Q: What does ML-r2SCAN give for ZrCr<sub>2</sub> on top of Si(111), with interfacial Er?
A: The interface energy is -0.6 J/m².

Q: What does ML-r2SCAN give for Pd<sub>2</sub>Si on top of AlGaN<sub>2</sub>(0001)?
A: The interface energy is 1.7 J/m².

Task: estimate the ML-r2SCAN result for TiNi<sub>2</sub>Ga on top of SiGe(110).
Answer: interface energy 0.5 J/m²

Task: estimate the ML-r2SCAN result for ZrNi<sub>2</sub>Ga on top of ZnS(001).
Answer: interface energy -0.1 J/m²

Q: What does ML-r2SCAN give for NiAs on top of CdTe(110)?
A: The interface energy is 0.9 J/m².

Task: estimate the ML-r2SCAN result for Ti<sub>3</sub>Ir on top of InGaAs<sub>2</sub>(110).
Answer: interface energy 0.1 J/m²

Q: What does ML-r2SCAN give for Ti<sub>3</sub>Ir on top of AlN(0001)?
A: The interface energy is 1.5 J/m².

Q: What does ML-r2SCAN give for RhGa on top of InGaP<sub>2</sub>(110)?
A: The interface energy is 0.8 J/m².

Q: What does ML-r2SCAN give for TiCu on CdSe(10-10)?
A: The interface energy is -0.3 J/m².

Q: What does ML-r2SCAN give for WSi<sub>2</sub> on top of AlGaAs<sub>2</sub>(001)?
A: The interface energy is 2.1 J/m².

Q: What does ML-r2SCAN give for Pd<sub>3</sub>Sn on top of Si(110), with interfacial Cl?
A: The interface energy is -0.1 J/m².

Task: estimate the ML-r2SCAN result for LaPt2 on Cd2SeTe(110).
Answer: interface energy -0.1 J/m²